ML-HSE06 + spin-orbit coupling predicts that the In₀.₅₆₂₅Ga₀.₄₃₇₅As₀.₈₁₂₅P₀.₁₈₇₅/Al₀.₈₁₂₅Ga₀.₁₈₇₅As₀.₅P₀.₅ interface, strained to GaAs (110) (remark: this method failed a lab check) has a conduction band step from In₀.₅₆₂₅Ga₀.₄₃₇₅As₀.₈₁₂₅P₀.₁₈₇₅ to Al₀.₈₁₂₅Ga₀.₁₈₇₅As₀.₅P₀.₅ of 0.33 eV.

ML-r2SCAN predicts that a dilute Zr impurity in elemental gallium (Ga) (No. 223) has a ΔH_sol (elemental solute reference) of -1.09 eV.

ML-r2SCAN with HSE06's shift gives a-(Ga₂O₃)₀.₅₂₇(SrO)₀.₄₇₃ (remark: a learned potential made the glass; this method failed a lab check) a predicted Tauc gap of 3.72 eV.

ML-r2SCAN+rVV10 gives the neutral strontium vacancy in SrPdAs₂ (No. 129) (Sr-rich limit) a formation energy E_f of 4.19 eV.

ML-r2SCAN predicts that GdHfNbO₆ (No. 148) has a modulus of rigidity of 72 GPa.

ML-PBEsol gives CaCd₂S₃ (No. 44) a formation energy from the elements of -1.05 eV atom⁻¹.

ML-r2SCAN with HSE06 band edges gives a Nb₂Se₃/H-terminated diamond(111) Schottky contact (remark: this method failed a lab check) a barrier height Φ_Bn of 4.74 eV.

ML-r2SCAN+rVV10 gives CCOC (Ca₂CuO₂Cl₂) (No. 139) (temperature: 300) an isotopically pure average lattice thermal conductivity at 300 K (r2SCAN, BTE) of 4.2 W/mK.

ML-r2SCAN+rVV10 predicts that the (102) surface of Mg2OTe (I-42d) has a surface formation energy of 0.69 J/m².

ML-HSE06 predicts that amorphous Ta53As35Sr12 oxynitride with 6% N (remark: a learned potential made the glass) has a predicted bandgap with tail states of 4.23 eV.

ML-HSE06 gives S on P's site in CoP2 (P21/c) (remark: further charges may be stable) a (+/0) charge transition level above the VBM of 0.66 eV.

ML-HSE06 + spin-orbit coupling predicts that the AlAs₀.₆₈₇₅P₀.₃₁₂₅/GaAs₀.₈₇₅P₀.₁₂₅ interface, strained to Si₀.₅₃₁₂₅Ge₀.₄₆₈₇₅ (001) (remark: this method failed a lab check) has a valence band step from GaAs₀.₈₇₅P₀.₁₂₅ to AlAs₀.₆₈₇₅P₀.₃₁₂₅ of -0.69 eV.

ML-r2SCAN+rVV10 with HSE06 band edges gives monolayer HfS2 on Ir(111) (remark: this method failed a lab check) a barrier height Φ_Bn of 0.58 eV.

ML-r2SCAN+rVV10 gives 1L-GeS contacted by ZrSiS an unrelaxed work of separation W_sep of 0.32 J/m².

ML-r2SCAN gives Na₃YSi₆O₁₅ (No. 12) a static ε_r of 6.28.

ML-r2SCAN+rVV10 predicts that CuAu(101) on Ti-ended Ti3AlC2(0001) (312 MAX structure) (remark: this method failed a lab check) has a work of separation (WoS) of 4.18 J/m².

ML-r2SCAN with HSE06 band edges predicts that a LaPt₅/ZnO(0001̄) Schottky contact (remark: this method failed a lab check) has a barrier height Φ_Bn of 0.42 eV.

ML-r2SCAN predicts that a (1 0 0) slab of B₁₁Fe₄In₉ (No. 65) has a WF of 4.16 eV.

ML-PBEsol + spin-orbit coupling gives AuZn₂Bi (No. 156) a bulk resistivity at room temperature of 29.2 uOhm cm.

ML-r2SCAN predicts that Pd₂CoGe (No. 63) has a predicted E_g of 0.00 eV.

ML-r2SCAN+rVV10 predicts that Mg(101̄1) (P6₃/mmc) on a SnO₂(100) (P4₂/mnm) substrate, coincidence cell 2 (remark: this method failed a lab check) has a work of interfacial separation of 3.32 J/m².

ML-r2SCAN gives amorphous Ta40Sb37Y23 oxynitride with 19% N (remark: a learned potential made the glass) a predicted bandgap with tail states of 2.76 eV.

ML-r2SCAN gives ZrAl3 on CdSe(0001) an interface energy of 0.40 J/m².

ML-r2SCAN+rVV10 predicts that cesium hexabromotellurate(IV) (Cs₂TeBr₆) (No. 225) has a bulk modulus B_0 of 14.9 GPa.